Values estimated by a neural network for possibly hypothetical materials

Zr4Sc2Al3In3Au6 (P-6m2) by ML-DFT-r2SCAN -> unscreened intraband plasma energy 2.14 eV
Al3Si4Sb3 (No. 143), Sn_Si by ML-r2SCAN+rVV10, against HSE06's band edges -> trap depth of the deepest defect level, relative to the nearest band edge 0.216 eV